Machine-learning estimates (not simulated directly).

* (201)-oriented SrO3 surface (P-421m): ML-r2SCAN meta-GGA surface energy 0.7 J/m2
* antiperovskite Ti3InN(111)/orthorhombic Ba2ZnBi2(011) interface: ML-r2SCAN+rVV10 (remark: this method failed a lab check) work of separation 1.8 J/m²
* ZnNa2Ge (Cmcm): ML-r2SCAN meta-GGA energy of formation -0.2 eV/atom
* ScIn3 on CdZnTe2(001): ML-r2SCAN meta-GGA interface energy 0.0 J/m²
* a-SiO2/a-HfO2 interface with PmO_x interlayer (Pm dose 10.9×10¹⁴ cm⁻²): ML-r2SCAN meta-GGA (remark: a learned potential made the glass; this method failed a lab check; the HfO2 is largely crystalline) threshold shift -0.55 V
* ordered ZnSi0.5Ge0.5As2 (I-4), at 300 K: ML-r2SCAN meta-GGA isotopically pure lattice thermal conductivity 20 W/(m K)
* Hf3Bi2PbCa2O12 (P-1): ML-r2SCAN meta-GGA (remark: without LO-TO splitting) top optical phonon 736 cm-1
* AlCu on amorphous HfO2 with 2 O/nm² between them: ML-r2SCAN meta-GGA (remark: a learned potential made the glass) unrelaxed work of separation 2.8 J/m²